Rough figures, taken from calculations and perturbed at random.

The hole barrier for the Si–YO1.09N0.27 interface (remark: a learned potential made the glass; this method failed its lab check), according to approximate r2SCAN with hybrid band edges, is about 1.60 eV.
With the approximate r2SCAN with HSE06 band edges functional, the hole barrier for BeCu/3C-SiC(110) (remark: this method failed its lab check) works out to about 1.61 eV.
With the approximate r2SCAN+rVV10 with HSE06 band edges functional, the hole barrier for the Ni3C(11-23)/FeAs2(010) contact (remark: this method failed a lab check: a barrier's change between two metals on one substrate) works out to about 0.94 eV.
Here the hole barrier for Hf2Ni/GaP(001) (remark: this method failed its lab check) is given by approximate r2SCAN with HSE06 band edges as 1.18 eV.
In the approximate r2SCAN with hybrid band edges description of the 4H-SiC–Nb0.8Si0.2O1.75N0.44 interface (remark: a learned potential made the glass), the hole barrier is 1.68 eV.
With approximate r2SCAN+rVV10 with HSE06 band edges, the hole barrier for the Sm(0001)/Ca2AsI(10-14) contact (remark: this method failed a lab check: a barrier's change between two metals on one substrate; 4f levels left out) is about 1.24 eV.
Here the hole barrier for the Y3Ge5(011)/InGaN2(100) [wurtzite (11-20)] contact (remark: this method failed a lab check: a barrier's change between two metals on one substrate) is given by approximate r2SCAN+rVV10 with HSE06 band edges as about 1.75 eV.
According to approximate r2SCAN with HSE06 band edges, the hole barrier for crystalline TaC on amorphous ZrO2 with 7 O/nm² between them (remark: a learned potential made the glass; doubtful) equals about 4.49 eV.
Note on Nb on CdS(0001) (remark: this method failed a lab check: a barrier's change between two contacts on one III–V crystal; this method failed a lab check: a barrier's change between two nitrides or other such compounds on Si or Ge): hole barrier with approximate r2SCAN with HSE06 band edges is about 2.7 eV.
